ML estimates for known or invented materials (not first-principles results):

| compound | symmetry | theory | remark | result |
|---|---|---|---|---|
| Ti6NbPd5 | Immm | ML-DFT-r2SCAN | - | plasma frequency 3.2 eV |
| Pb₄Mo₃Np₂K₃O₂₁ | P-3m1, trigonal | ML-DFT-HSE06 | - | estimated band-gap energy 2.3 eV |
| amorphous In69W17Zn14 oxide | - | ML-r²SCAN+rVV10 | a learned potential made the glass | ΔEf -1.9 eV per atom |
| Zn₂BeMgTe₄ | P2₁/c, monoclinic | ML-HSEsol | - | electronic contribution to the dielectric constant 6.5 |